{"formula": "Ti3VAs4Au10", "sg": "C2, No. 5", "xc": "ML-r2SCAN", "intrinsic resistivity at 300 K [micro-ohm cm]": 94}
{"formula": "Fe3Ni2Pt", "sg": "P2, No. 3", "xc": "ML-PBEsol + spin-orbit coupling", "intrinsic resistivity at 300 K [micro-ohm cm]": 6.4}
{"formula": "Ni3Al2Si2", "sg": "Immm, No. 71", "xc": "ML-r2SCAN", "intrinsic resistivity at 300 K [micro-ohm cm]": 8.2}
{"formula": "Ti2Ga3N", "sg": "P-3m1, No. 164", "xc": "ML-r2SCAN", "intrinsic resistivity at 300 K [micro-ohm cm]": 37.8}
{"formula": "YbCdCu2Ge2W31", "sg": "P4, No. 75", "xc": "ML-r2SCAN", "intrinsic resistivity at 300 K [micro-ohm cm]": 24.5}
{"formula": "NbZn2Al", "sg": "P4/mmm, No. 123", "xc": "ML-PBEsol", "intrinsic resistivity at 300 K [micro-ohm cm]": 6.8}
{"formula": "Zr2GaC", "sg": "R-3m, No. 166", "xc": "ML-r2SCAN", "intrinsic resistivity at 300 K [micro-ohm cm]": 24.1}
{"formula": "Hf3TaTi8N9", "sg": "Fm-3m", "xc": "ML-r2SCAN", "intrinsic resistivity at 300 K [micro-ohm cm]": 45.4}
{"formula": "ordered HoGe0.25Si0.75", "sg": "Pmm2, No. 25", "xc": "ML-r2SCAN", "intrinsic resistivity at 300 K [micro-ohm cm]": 24.8}
{"formula": "Sm2HfB3", "sg": "Cmcm, No. 63", "xc": "ML-r2SCAN", "intrinsic resistivity at 300 K [micro-ohm cm]": 56}
{"formula": "MnAl4InPd3", "sg": "P21/m, No. 11", "xc": "ML-PBEsol", "intrinsic resistivity at 300 K [micro-ohm cm]": 23.8}
{"formula": "NaZr4Si4Pd3Rh2", "sg": "Pmc21, No. 26", "xc": "ML-r2SCAN", "intrinsic resistivity at 300 K [micro-ohm cm]": 109}
{"formula": "Ca2Cu3Si", "sg": "Cm, No. 8", "xc": "ML-PBEsol + spin-orbit coupling", "intrinsic resistivity at 300 K [micro-ohm cm]": 29.7}
{"formula": "Zr6Ta3Si9Pt6C2", "sg": "Imma, No. 74", "xc": "ML-r2SCAN", "intrinsic resistivity at 300 K [micro-ohm cm]": 103}
{"formula": "Pd7Au4Cd", "sg": "P-1", "xc": "ML-r2SCAN", "intrinsic resistivity at 300 K [micro-ohm cm]": 8.0}
{"formula": "GdY2Te2SeS3", "sg": "Pm, No. 6", "xc": "ML-r2SCAN", "intrinsic resistivity at 300 K [micro-ohm cm]": 29.3}
{"formula": "Zr2IrCu", "sg": "Pmc21, No. 26", "xc": "ML-r2SCAN", "intrinsic resistivity at 300 K [micro-ohm cm]": 63}
{"formula": "CuFePt2Al4", "sg": "P4/mmm, No. 123", "xc": "ML-r2SCAN", "intrinsic resistivity at 300 K [micro-ohm cm]": 13.2}
{"formula": "LiCeB12", "sg": "Cmc21, No. 36", "xc": "ML-r2SCAN", "intrinsic resistivity at 300 K [micro-ohm cm]": 34.2}
{"formula": "Sc4NbN5", "sg": "F-43m, No. 216", "xc": "ML-r2SCAN", "intrinsic resistivity at 300 K [micro-ohm cm]": 36.8}
{"formula": "YMo", "sg": "Amm2", "xc": "ML-r2SCAN", "intrinsic resistivity at 300 K [micro-ohm cm]": 65}
{"formula": "BaPd3In", "sg": "Pmn21, No. 31", "xc": "ML-r2SCAN", "intrinsic resistivity at 300 K [micro-ohm cm]": 32.2}
{"formula": "Zr5Fe4Rh", "sg": "P4/mmm, No. 123", "xc": "ML-r2SCAN", "intrinsic resistivity at 300 K [micro-ohm cm]": 21.5}
{"formula": "Mo2Sb3P2", "sg": "P4/mmm, No. 123", "xc": "ML-PBEsol + spin-orbit coupling", "intrinsic resistivity at 300 K [micro-ohm cm]": 56}